Machine-learning estimates, not calculations

According to estimated HSE06, a single Al atom replacing Ti adjacent to one S atom in place of a host O atom in anatase (TiO2) (remark: shallow levels aren't counted) has a transition level above valence band (+1/-1) of 2.39 eV.